Machine-learning estimates for materials that may not exist (not calculations):

β-Al₀.₂₅In₀.₂₅Ga₁.₅O₃/β-Al₁.₅In₀.₂₅Ga₀.₂₅O₃ heterojunction, (2̄01) orientation, at the in-plane lattice constant of β-Ga₂O₃
functional: an ML model of a dielectric-dependent hybrid + SOC
remark: this method failed a lab check
VBO (β-Al₀.₂₅In₀.₂₅Ga₁.₅O₃ relative to β-Al₁.₅In₀.₂₅Ga₀.₂₅O₃): 0.3 eV

melt-quenched amorphous PNH (atomic ratio P:N:H = 80:11:9, ρ = 2.235 g/cm³)
functional: ML-r²SCAN
remark: a learned potential made the glass
static dielectric constant ε0: 14

Rb₇O₂Br₃ in Cmmm, no. 65
functional: ML-HSE
estimated VBM–CBM gap: 1.7 eV

ErSi on β-Ga2O3(100)
functional: ML-r2SCAN with HSE06 band edges
remark: this method failed a lab check; 4f levels left out
electron Schottky barrier: 0.0 eV

V₄Cr₃Al in P4/mmm, no. 123, (001) facet
functional: ML-r²SCAN
work function Φ: 4.0 eV

ordered Mg₀.₅Hg₀.₅BeTe₂ in I4̄2m, no. 121
functional: ML-r²SCAN
r2SCAN electronic dielectric constant: 7.5

Ca₂AgGe in Fm3̄m, no. 225
functional: ML-r²SCAN
resistivity ρ at 300 K: 44 μΩ-cm

melt-quenched amorphous In–Zn–W–Ga–O (28.5 at.% In, 4.7 at.% Zn, 3.1 at.% W, 2.7 at.% Ga and 60.9 at.% O)
functional: ML-r2SCAN+rVV10
remark: a learned potential made the glass
formation energy relative to the pure elements: -1.8 eV/atom

AsPSeS in R-3m, neutral As vacancy, As-rich
functional: ML-r2SCAN+rVV10
defect formation energy: 1.0 eV

ordered Ba₀.₅Sr₂.₅FeAlO₆ in Amm2, no. 38
functional: ML-r2SCAN+U
modulus of rigidity (G): 68 GPa

melt-quenched amorphous GeSbTeSe (atomic ratio Ge:Sb:Te:Se = 37:13:15:35)
functional: ML-r2SCAN+D3
remark: a learned potential made the glass
energy of formation (E_form): -0.1 eV/atom

Ba2WVO8 in P21
functional: ML-r²SCAN
effective mass of electrons: 16 m₀